Learned estimates of DFT results for known or invented materials (not simulated directly).

## IrBiS (P213)
ML-r2SCAN results
largest shear thickness coupling k2: 0.0 %

## KP2Se7V (C2)
ML-r2SCAN and HSE06 results
largest shear thickness coupling k2: 8.8 %

## Ge2O7Se (Pmn21)
ML-r2SCAN+rVV10 and r2SCAN results
largest shear thickness coupling k2: 6.0 %

## Ge3Na2O8Si6 (Ima2)
ML-r2SCAN results
largest shear thickness coupling k2: 4.5 %

## As3PSi2Zn2 (C2)
ML-r2SCAN results
largest shear thickness coupling k2: 0.1 %

## CoLa3PbSe7 (P63)
ML-r2SCAN and HSE06 results
largest shear thickness coupling k2: 9.6 %

## AlS2 (P1)
ML-r2SCAN+rVV10 and r2SCAN results
largest shear thickness coupling k2: 4.9 %

## AgCdCuHfS4 (I-4)
ML-r2SCAN results
largest shear thickness coupling k2: 2.7 %

## FeNbNi2O6 (R3)
ML-r2SCAN+U and HSE06 results
largest shear thickness coupling k2: 13.8 %

## Mg4Ge6N12C (I-43m)
ML-r2SCAN results
largest shear thickness coupling k2: 1.4 %

## AlCuSiTe4 (I-4)
ML-r2SCAN+rVV10 and r2SCAN results
largest shear thickness coupling k2: 0.2 %

## BiLuS3 (R3c)
ML-r2SCAN results
largest shear thickness coupling k2: 9.8 %

## Hg2O7PV (Cm)
ML-r2SCAN and HSE06 results
largest shear thickness coupling k2: 20.8 %

## Be4STe3 (P-4m2)
ML-r2SCAN results
largest shear thickness coupling k2: 1.6 %

## Al7S10 (R32)
ML-r2SCAN results
largest shear thickness coupling k2: 0.5 %

## CuInAsO4 (I-4)
ML-r2SCAN results
largest shear thickness coupling k2: 16.2 %

## AsCaMgSbSr (Cmc21)
ML-r2SCAN+rVV10 and r2SCAN results
largest shear thickness coupling k2: 4.3 %

## HgMg3O4 (P-43m)
ML-r2SCAN results
largest shear thickness coupling k2: 11.6 %

## S5SrZn4 (P3m1)
ML-r2SCAN results
largest shear thickness coupling k2: 1.8 %

## CaN4WZn2 (Pmn21)
ML-r2SCAN results
largest shear thickness coupling k2: 5.9 %

## NdO24Y15 (C2)
ML-r2SCAN and HSE06 results
largest shear thickness coupling k2: 0.0 %

## Cu2Se4SiSr (R3)
ML-r2SCAN results
largest shear thickness coupling k2: 6.0 %

## Ac6Ge2S14Zn (P3)
ML-r2SCAN results
largest shear thickness coupling k2: 5.7 %

## BaP (P-62m)
ML-r2SCAN+rVV10 and r2SCAN results
largest shear thickness coupling k2: 0.6 %